Surrogate-model predictions

ZnO/In0.375Ga0.625N on AlN(0001) was studied in ML-HSE06 + spin-orbit coupling (remark: this method failed a lab check), where its hole barrier from the first layer into the second equals -0.33 eV.
the interface of Al0.0625Ga0.9375As0.8125P0.1875 with Cd0.0625Mg0.9375S0.5625Se0.4375, strained to GaAs (001) was studied in ML-HSE06 + spin-orbit coupling (remark: this method failed a lab check), where its hole barrier from the first layer into the second equals 1.94 eV.
Within ML-HSE06 + spin-orbit coupling, the interface of In0.125Ga0.875As0.8125P0.1875 with Ga0.875Al0.125As, strained to Al0.375Ga0.625P (001) (remark: this method failed a lab check) is found to have a hole barrier from the first layer into the second of 0.03 eV.
Within ML-HSE06 + spin-orbit coupling, the interface of ZnTe0.875S0.125 with InP0.3125As0.6875, strained to InP (001) (remark: this method failed a lab check) is found to have a hole barrier from the first layer into the second of 0.00 eV.
the interface of In0.1875Al0.75Ga0.0625As with Ga0.4375Al0.5625As, strained to GaAs (001) was studied in ML-HSE06 + spin-orbit coupling (remark: this method failed a lab check), where its hole barrier from the first layer into the second equals -0.03 eV.
Within ML-HSE06 + spin-orbit coupling, the interface of GaSb with Al0.9375In0.0625As, strained to InP (001) (remark: this method failed a lab check) is found to have a hole barrier from the first layer into the second of 1.26 eV.
the interface of Ga0.1875Al0.8125As with Ga0.875In0.125P, strained to GaAs0.6875P0.3125 (001) was studied in ML-HSE06 + spin-orbit coupling (remark: this method failed a lab check), where its hole barrier from the first layer into the second equals 0.00 eV.
the interface of Al0.5625Ga0.4375As0.4375Sb0.5625 with In0.4375Al0.5625P0.625Sb0.375, strained to InP (001) was studied in ML-HSE06 + spin-orbit coupling (remark: this method failed a lab check), where its hole barrier from the first layer into the second equals 0.24 eV.
Within ML-HSE06 + spin-orbit coupling, In0.125Al0.375Ga0.5As0.125P0.875/In0.4375Al0.125Ga0.4375As on In0.375Ga0.625As(001) (remark: this method failed a lab check) is found to have a hole barrier from the first layer into the second of -0.27 eV.
Within ML-HSE06 + spin-orbit coupling, Si0.53125Ge0.46875/Ge on Si0.75Ge0.25(001) (remark: this method failed a lab check) is found to have a hole barrier from the first layer into the second of -0.57 eV.
the interface of GaSb with Ge0.0625Si0.9375, strained to In0.9125Al0.0875As (001) was studied in ML-HSE06 + spin-orbit coupling (remark: this method failed a lab check), where its hole barrier from the first layer into the second equals 0.33 eV.
Within ML-HSE06 + spin-orbit coupling, the interface of Cd0.6875Zn0.3125Se with In0.625Al0.25Ga0.125As, strained to InP (001) (remark: this method failed a lab check) is found to have a hole barrier from the first layer into the second of -0.69 eV.
the interface of Al0.0625In0.9375P with In0.125Al0.3125Ga0.5625Sb, strained to GaSb (110) was studied in ML-HSE06 + spin-orbit coupling (remark: this method failed a lab check), where its hole barrier from the first layer into the second equals -0.82 eV.
Within ML-HSE06 + spin-orbit coupling, the interface of Ge0.875Si0.125 with Ge0.09375Si0.90625, strained to Si (001) (remark: this method failed a lab check) is found to have a hole barrier from the first layer into the second of 0.83 eV.
the interface of Ge0.84375Si0.15625 with Ge0.75Si0.25, strained to Si0.75Ge0.25 (001) was studied in ML-HSE06 + spin-orbit coupling (remark: this method failed a lab check), where its hole barrier from the first layer into the second equals 0.10 eV.
the interface of AlSb with In0.25Al0.25Ga0.5As, strained to GaSb (110) was studied in ML-HSE06 + spin-orbit coupling (remark: this method failed a lab check), where its hole barrier from the first layer into the second equals 0.13 eV.
Within ML-HSE06 + spin-orbit coupling, the interface of In0.0625Al0.8125Ga0.125N with Zn0.8125Cd0.1875O, strained to GaN (10−10) (remark: this method failed a lab check) is found to have a hole barrier from the first layer into the second of -0.56 eV.
GaAs0.25P0.75/Ge on InAs(001) was studied in ML-HSE06 + spin-orbit coupling (remark: this method failed a lab check), where its hole barrier from the first layer into the second equals -0.54 eV.
Within ML-HSE06 + spin-orbit coupling, the interface of Ga0.75Al0.25Sb with Ga0.3125Al0.6875Sb, strained to In0.625Al0.375As (001) (remark: this method failed a lab check) is found to have a hole barrier from the first layer into the second of 0.20 eV.
Within ML-HSE06 + spin-orbit coupling, the interface of In0.125Al0.1875Ga0.6875As with Zn0.875Hg0.125Se, strained to Si0.78125Ge0.21875 (110) (remark: this method failed a lab check) is found to have a hole barrier from the first layer into the second of 0.73 eV.
the interface of AlSb0.6875As0.3125 with Al0.125In0.875P, strained to InAs (001) was studied in ML-HSE06 + spin-orbit coupling (remark: this method failed a lab check), where its hole barrier from the first layer into the second equals 0.37 eV.
the interface of AlSb0.9375As0.0625 with InSb, strained to In0.9375Ga0.0625As (001) was studied in ML-HSE06 + spin-orbit coupling (remark: this method failed a lab check), where its hole barrier from the first layer into the second equals -0.78 eV.
Within ML-HSE06 + spin-orbit coupling, In0.3125Ga0.6875As/Si0.34375Ge0.65625 on Si0.75Ge0.25(110) (remark: this method failed a lab check) is found to have a hole barrier from the first layer into the second of -0.03 eV.
the interface of Ge0.9375Si0.0625 with Ge, strained to Ge (001) was studied in ML-HSE06 + spin-orbit coupling (remark: this method failed a lab check), where its hole barrier from the first layer into the second equals -0.04 eV.
the interface of In0.875Ga0.125As0.5Sb0.5 with AlSb0.6875As0.3125, strained to InAs0.8125P0.1875 (110) was studied in ML-HSE06 + spin-orbit coupling (remark: this method failed a lab check), where its hole barrier from the first layer into the second equals 0.48 eV.
InAs0.3125P0.6875/Al0.75Ga0.25As0.4375Sb0.5625 on InAs(001) was studied in ML-HSE06 + spin-orbit coupling (remark: this method failed a lab check), where its hole barrier from the first layer into the second equals -0.31 eV.
the interface of InAs with In0.6875Ga0.3125As0.4375Sb0.5625, strained to InAs (110) was studied in ML-HSE06 + spin-orbit coupling (remark: this method failed a lab check), where its hole barrier from the first layer into the second equals -0.52 eV.
the interface of Al0.25In0.75P with In0.125Al0.6875Ga0.1875As, strained to In0.215Ga0.785As (001) was studied in ML-HSE06 + spin-orbit coupling (remark: this method failed a lab check), where its hole barrier from the first layer into the second equals -0.23 eV.
the interface of Mg0.6875Hg0.3125S with In0.3125Al0.6875As0.5P0.5, strained to GaAs (001) was studied in ML-HSE06 + spin-orbit coupling (remark: this method failed a lab check), where its hole barrier from the first layer into the second equals -1.17 eV.
the interface of GaAs with Ge0.65625Si0.34375, strained to InP (001) was studied in ML-HSE06 + spin-orbit coupling (remark: this method failed a lab check), where its hole barrier from the first layer into the second equals -0.28 eV.
the interface of Al0.5625In0.4375As with GaP0.1875As0.8125, strained to InP (001) was studied in ML-HSE06 + spin-orbit coupling (remark: this method failed a lab check), where its hole barrier from the first layer into the second equals -0.45 eV.
Within ML-HSE06 + spin-orbit coupling, the interface of GaSb0.8125As0.1875 with InAs, strained to GaSb (110) (remark: this method failed a lab check) is found to have a hole barrier from the first layer into the second of 0.55 eV.